Learned estimates of DFT results.

At the ML-r2SCAN level, Pd2CuCd2 (space group P-6m2) shows a L* of 80.2.
According to ML-r2SCAN, CaLaNiPt (space group Amm2) has a L* of 77.2.
According to ML-r2SCAN, CaHf3Al14Au2 (space group P4/mmm) has a L* of 80.6.
According to ML-r2SCAN, SrSnGe (space group Imm2) has a L* of 74.7.